# A fitted model's guesses for possibly hypothetical materials (not calculations)

crystal; method; energy per unit area to separate the interface into unrelaxed slabs [J/m^2]
Ni (111)/GaSe monolayer contact; ML-r2SCAN+rVV10; 0.93
monolayer MoSSe (Se side down) on Mo(110); ML-r2SCAN+rVV10; 1.60